Values estimated by a neural network (not first-principles results)

compound & symmetry & method & ρ(300 K) [micro-ohm cm] \\
\hline
Lu9Ga15Cu6Au16 & P21/c & ML-DFT (r2SCAN) & 38.2 \\